# Learned estimates of DFT results for materials that may not exist

A K-on-Ag antisite (K_Ag) in K10Li5Ag3Se2SO6 (P4/mmm, tetragonal) (Δμ at the growth limit of lowest defect ΔHf) was studied in ML-r2SCAN with HSE06 band edges (remark: further charges may be stable), where its E_form at the VBM (q = 0) equals 1.23 eV. F on S's site in WMoS4 (P-3m1) (in the growth that favours it most) was studied in ML-r2SCAN+rVV10 with HSE06 band edges (remark: further charges may be stable), where its E_form at the VBM (q = 0) equals 1.47 eV. Interstitial H in Zn4O(AsO4)2 (P21/c) (in the growth that favours it most) was studied in ML-r2SCAN with HSE06 band edges (remark: further charges may be stable), where its E_form at the VBM (q = 0) equals 1.78 eV. Se on S's site in Sr5SeS4 (C2/m) (in the growth that favours it most) was studied in ML-r2SCAN with HSE06 band edges (remark: further charges may be stable), where its E_form at the VBM (q = 0) equals 0.03 eV. Within ML-r2SCAN with HSE06 band edges, a S-on-Zn antisite (S_Zn) in zinc(II) sulfide (P3m1, trigonal) (Δμ at the growth limit of lowest defect ΔHf) (remark: further charges may be stable) is found to have an E_form at the VBM (q = 0) of 2.43 eV. Within ML-r2SCAN with HSE06 band edges, an O-on-Se antisite (O_Se) in Be4SeO7 (P63mc, hexagonal) (Δμ at the growth limit of lowest defect ΔHf) (remark: further charges may be stable) is found to have an E_form at the VBM (q = 0) of 7.42 eV. A substitutional P impurity at the Si site (P_Si) in Ni2MgSiSe4 (Pmn21, orthorhombic) (Δμ at the growth limit of lowest defect ΔHf) was studied in ML-r2SCAN with HSE06 band edges (remark: further charges may be stable), where its E_form at the VBM (q = 0) equals 1.71 eV. Within ML-r2SCAN with HSE06 band edges, a substitutional C impurity at the P site (C_P) in BaP8 (P-1, triclinic) (Δμ at the growth limit of lowest defect ΔHf) (remark: further charges may be stable) is found to have an E_form at the VBM (q = 0) of 1.86 eV.